Surrogate-model predictions

P4/mbm Nb3B2(100) on P42/mnm IrO2(100) by estimated r2SCAN+rVV10 → work of separation (WoS) 4.7 J/m2
Bi(0001) coating on Nb-terminated Nb2AlC(0001) by estimated r2SCAN+rVV10 (remark: this method has passed no lab check, and failed one on pairs that react) → interfacial cleavage energy 2.1 J/m2